Machine-learning estimates, not calculations

[surrogate r2SCAN+rVV10] cubic SrHg(110) grown on orthorhombic Ir₃Si₄(100): ideal work of separation = 1.96 J/m²
[surrogate r2SCAN+rVV10] hexagonal Nb₃Se₄(101̄0) grown on tetragonal NbAs(101): ideal work of separation = 1.41 J/m²
[surrogate r2SCAN+rVV10] orthorhombic NiGe(011) grown on trigonal SrMg₂Bi₂(0001) (remark: this method failed a lab check: work of separation): ideal work of separation = 1.15 J/m²
[surrogate r2SCAN+rVV10] Sb(0001) on MgB-ended MgB2(10−14) (aluminium diboride structure) (remark: this method has passed no lab check, and failed one on pairs that react): ideal work of separation = 0.91 J/m²
[surrogate r2SCAN+rVV10] cubic TmAu(111) grown on orthorhombic NiSi(001): ideal work of separation = 3.09 J/m²
[surrogate r2SCAN+rVV10] YSi(111) with a Cu(001) overlayer (remark: this method has passed no lab check, and failed one on pairs that react): ideal work of separation = 2.38 J/m²
[surrogate r2SCAN+rVV10] Sb(0001) on BeO(10−10) (wurtzite structure) (remark: this method failed a lab check: a work of adhesion's change between two substrates): ideal work of separation = 0.28 J/m²
[surrogate r2SCAN+rVV10] P63mc Ru7B3(11-20) on R-3m RbTbSe2(10-14) (remark: this method failed a lab check: work of separation): ideal work of separation = 1.56 J/m²
[surrogate r2SCAN+rVV10] Ta(110) on TiC(001) (rock salt structure) (remark: this method has passed no lab check, and failed one on pairs that react): ideal work of separation = 4.17 J/m²
[surrogate r2SCAN+rVV10] cubic HoRh(111) grown on tetragonal Zr₂Ni(110): ideal work of separation = 4.02 J/m²
[surrogate r2SCAN+rVV10] cubic ZrB₁₂(110) grown on cubic Rb₂Te(110) (remark: this method failed a lab check: work of separation): ideal work of separation = 0.93 J/m²
[surrogate r2SCAN+rVV10] hexagonal Cr₂AlC(101̄0) grown on tetragonal ZnSnSb₂(110) (remark: this method failed a lab check: work of separation): ideal work of separation = 1.4 J/m²